Predictions of a model fitted to DFT for possibly hypothetical materials.

Crystal & Symmetry & Case & Functional & Remark & Result \\
\hline
P$_{14}$Rb$_{7}$ClN$_{4}$O$_{5}$ & P$\bar{1}$ & - & ML-r2SCAN+rVV10 & - & conduction-band effective mass 3.6 mₑ \\
Dy$_{2}$O$_{2}$Te(101) with a NbTe$_{2}$(20$\bar{1}$) overlayer & - & - & ML-r2SCAN+rVV10 with HSE06 band edges & this method failed a lab check; 4f levels left out & electron injection barrier 1.72 eV \\
CaNbF$_{7}$ & P2$_{1}$/m & - & ML-HSE06 & - & high-frequency dielectric constant 2.44 \\
MgZnSn(11$\bar{2}$0) surface & P6$_{3}$mc & - & ML-r²SCAN & - & WF 4.19 eV \\
Mg$_{9}$In$_{2}$Cu$_{3}$Ag$_{9}$ & P4/mmm & - & ML-r²SCAN & - & G-modulus 29.8 GPa \\
InAs & F$\bar{4}$3m & O-on-As substitution (O$_{As}$) & ML-HSE06 & further charges may be stable & (0/-) CTL above the VBM 0.66 eV \\
ordered LaCuSTe$_{0.5}$Se$_{0.5}$ & P4mm & - & ML-r²SCAN & without LO-TO splitting & highest phonon wavenumber at q = 0 (without LO–TO splitting) 273 cm⁻¹ \\
glassy NbHfZrMgON (13.7 at.% Nb, 11.7 at.% Hf, 9.3 at.% Zr, 5.6 at.% Mg, 15.5 at.% O and 44.2 at.% N) & - & - & ML-r2SCAN with HSE06's shift & a learned potential made the glass; this method failed a lab check & estimated Tauc gap 2.77 eV \\
MgTi5Ga3 & P63/mcm & - & ML-r²SCAN & - & ω$_{p}$ 2.22 eV \\
bilayer InNH$_{3}$F$_{3}$ & - & - & ML-r2SCAN+rVV10 & this method failed a lab check & reversible work of separation per unit interface area 0.532 J/m² \\
Hg$_{3}$SbRhS$_{6}$ & I4/m & paired S-on-Sb and Sb-on-S antisites, charge: 0 & ML-r2SCAN+rVV10 & - & energy cost of swapping two nearby atoms 2.07 eV \\
LiSbS$_{2}$ & P$\bar{1}$ & - & ML-r2SCAN and r2SCAN+rVV10 & - & high-frequency dielectric constant 7.94 \\